Machine-learning estimates, not calculations

## film of Ce(001) on WC-terminated W₂C(110) (ζ-Fe2N structure)
ML-predicted r2SCAN+rVV10 results
remark: this method has passed no lab check, and failed one on pairs that react
work of interfacial separation per unit area: 4.1 J/m²

## I-42m Cu2ZnSiTe4(110) on P-3m1 MgI2(0001)
ML-predicted r2SCAN+rVV10 results
interface separation energy: 0.14 J/m²

## film of AlB₂(101̄1) on NbSe₂(0001)
ML-predicted r2SCAN+rVV10 results
interface separation energy: 0.63 J/m²

## film of PtCoO₂(0001) on NiTiO₃(0001)
ML-predicted r2SCAN+rVV10 results
remark: this method failed a lab check: work of separation
interface separation energy: 2.9 J/m²

## film of LaPt₂(111) on Li₂Se(111)
ML-predicted r2SCAN+rVV10 results
remark: this method failed a lab check: work of separation
interface separation energy: 1.08 J/m²

## film of Rb₂Se(110) on Ga₂Se₃(010)
ML-predicted r2SCAN+rVV10 results
interface separation energy: 0.9 J/m²

## film of V₂AlC(0001) on HoHg(111)
ML-predicted r2SCAN+rVV10 results
interface separation energy: 3.16 J/m²

## film of Mg(101̄1) on Ag₂GeS₃(010)
ML-predicted r2SCAN+rVV10 results
remark: this method failed a lab check: work of separation
interface separation energy: 1.65 J/m²

## film of Pd₇Se₄(010) on CdP₂(100)
ML-predicted r2SCAN+rVV10 results
remark: this method failed a lab check: work of separation
interface separation energy: 1.55 J/m²

## film of WSi₂(110) on Pd₇Se₂(001)
ML-predicted r2SCAN+rVV10 results
interface separation energy: 3.09 J/m²

## I4/mmm Mn2Au(001) on Fm-3m PaN(100)
ML-predicted r2SCAN+rVV10 results
interface separation energy: 2.51 J/m²

## film of MnPt(001) on TaN(101̄0) [P6̄m2]
ML-predicted r2SCAN+rVV10 results
interface separation energy: 3.54 J/m²